ML estimates for materials that may not exist (not first-principles results)

ML-r²SCAN gives As2 Cu1 Li1 S4 (P2/m) an electronic permittivity by r2SCAN of 14.5. ML-r2SCAN and r2SCAN+rVV10 gives K8 Pr6 S12 Se3 (P2) an electronic permittivity of 4.89. ML-r2SCAN+U and HSE06 gives Nb1 Ni2 O6 Ta1 (R3) an electronic permittivity of 6.30. ML-HSE gives Cu1 Lu1 O1 Se1 (P4/nmm) an electronic permittivity of 6.54. ML-r2SCAN+U and HSE06 gives C4 Ca1 Ni3 O12 (R32) an electronic permittivity of 3.07. ML-HSE gives As1 Bi7 Pb8 S20 (P-1) an electronic permittivity of 10.7. ML-HSE predicts that AgAsO4·H2O (P-1) has an electronic permittivity of 3.29. ML-HSE gives TlSr2SbO6 (P21/c) an electronic permittivity of 4.21. ML-r2SCANh predicts that Cd2 Cu2 O5 (C2/c) has an electronic permittivity of 6.98. ML-r²SCAN predicts that Al4 Mg2 N8 Ti1 Zr1 (P1) has an electronic permittivity by r2SCAN of 5.16. ML-r²SCAN predicts that B4 Br3 Cs2 K5 N2 O5 (P1) has an electronic permittivity by r2SCAN of 2.49. ML-r²SCAN gives N4 O1 Te1 Zr4 (Pma2) an electronic permittivity by r2SCAN of 9.0.